Calculated results with some random noise added

baddeleyite-type hafnium oxide, Si–Sr defect pair (SiHf–SrHf) by approximate HSE06 (remark: some electrons of Si_Hf–Sr_Hf(-4) may be the host's own; some electrons of Si_Hf(-2) may be the host's own) → pair binding energy (energy released on pairing) for (Si_Hf–Sr_Hf)[-4] from Si_Hf[-2] + Sr_Hf[-2] -0.34 eV
corundum (alumina), Zn–vacancy defect pair (ZnAl–VAl) by approximate HSE06 (remark: Zn_Al–v_Al(+1) can rearrange into a lower defect; Zn_Al–v_Al can rearrange into a lower defect; the host may rearrange around v_Al(+1); v_Al can rearrange into a lower defect) → pair binding energy (energy released on pairing) for (Zn_Al–V_Al)[+1] from Zn_Al[0] + V_Al[+1] 0.21 eV
2H-aluminum nitride, Li–Sc defect pair (LiAl–ScAl) by approximate HSE06 → pair binding energy (energy released on pairing) for neutral pair from neutral constituents 0.24 eV
wurtzite gallium nitride (P63mc, #186), F–Si defect pair (FN–SiGa) by approximate HSE06 → pair binding energy (energy released on pairing) for (F_N–Si_Ga)[+3] from F_N[+2] + Si_Ga[+1] -1.28 eV
diamond cubic silicon (Fd-3m, #227), Au–C defect pair (AuSi–CSi) by approximate HSE06 → (0/+1) CTL above the VBM 0.73 eV
Ga2O3 (gallium oxide) (C2/m, #12), Pd_i migration, β-phase, doubly positive by approximate r2SCAN → energy barrier for migration along [0 1 0] 1.02 eV